Values estimated by a neural network for known or invented materials

ML-DFT-r2SCAN gives Sr₂RhZn (Pmmm) a ρ·λ of 19.6 ×10⁻¹⁶ Ω m². ML-DFT-r2SCAN predicts that LaMo₂In₂ (P2₁/m) has a ρ·λ of 25.4 ×10⁻¹⁶ Ω m². ML-DFT-r2SCAN gives VAu₄Zn₃ (Pmmm) a ρ·λ of 17.4 ×10⁻¹⁶ Ω m². ML-DFT-r2SCAN gives SrMg₆Pd₂ (P4/mmm) a ρ·λ of 12.6 ×10⁻¹⁶ Ω m². ML-DFT-r2SCAN predicts that CaPd₂SnSb (P4/nmm) has a ρ·λ of 13.6 ×10⁻¹⁶ Ω m². ML-DFT-r2SCAN predicts that CoRh₂Sb₂ (P1̄) has a ρ·λ of 27.3 ×10⁻¹⁶ Ω m². ML-DFT-r2SCAN gives Ca5Mg2Nb2Sb2O16 (P4/mmm) a ρ·λ of 57.5 ×10⁻¹⁶ Ω m². ML-r2SCAN+rVV10 predicts that LiBa2Te4 (Fd-3m) has a ρ·λ of 36.6 ×10⁻¹⁶ Ω m². ML-DFT-r2SCAN gives ZrMn₈Al₁₆Pt (P6₃mc) a ρ·λ of 34.9 ×10⁻¹⁶ Ω m². ML-DFT-r2SCAN gives TiIr6Ge6 (P6/mmm) a ρ·λ of 17.6 ×10⁻¹⁶ Ω m². ML-DFT-r2SCAN gives Ba2Pt6AlGe (C2/m) a ρ·λ of 30.1 ×10⁻¹⁶ Ω m². ML-DFT-r2SCAN gives TiCuGe (P-62m) a ρ·λ of 44.8 ×10⁻¹⁶ Ω m². ML-DFT-r2SCAN predicts that Eu₂Ga₃O₁₀ (Cm) has a ρ·λ of 195 ×10⁻¹⁶ Ω m². ML-r2SCAN+U gives Sr3YNi2O8 (Amm2) a ρ·λ of 57.4 ×10⁻¹⁶ Ω m². ML-DFT-r2SCAN gives Li2AlAg2Ir (Cmcm) a ρ·λ of 15.1 ×10⁻¹⁶ Ω m². ML-r2SCAN+rVV10 gives K₆GdAgGe₃Bi₅ (I4̄) a ρ·λ of 84 ×10⁻¹⁶ Ω m². ML-DFT-r2SCAN gives SrPt₅Sb₂ (Immm) a ρ·λ of 16.4 ×10⁻¹⁶ Ω m². ML-DFT-r2SCAN predicts that Y2VCo16 (R3m) has a ρ·λ of 19.6 ×10⁻¹⁶ Ω m². ML-DFT-r2SCAN predicts that Sc3Ti2Mn3 (Immm) has a ρ·λ of 16.6 ×10⁻¹⁶ Ω m². ML-DFT-r2SCAN gives Fe₃IrSe₆ (R3) a ρ·λ of 107 ×10⁻¹⁶ Ω m². ML-r2SCAN+rVV10 predicts that Ta₇TlTe₂ (P4/mmm) has a ρ·λ of 18.9 ×10⁻¹⁶ Ω m². ML-r2SCAN+rVV10 gives Y₄GeAs₂Se (P2/m) a ρ·λ of 69 ×10⁻¹⁶ Ω m². ML-DFT-r2SCAN gives Dy₄C₂TeS (P6̄m2) a ρ·λ of 87 ×10⁻¹⁶ Ω m². ML-DFT-r2SCAN gives ScAu2Bi (P4/mmm) a ρ·λ of 15.0 ×10⁻¹⁶ Ω m².